Surrogate-model predictions

- zincblende indium phosphide [F-43m], interstitial vanadium diffusion, q=+1: ML-estimated r²SCAN migration barrier 1.04 eV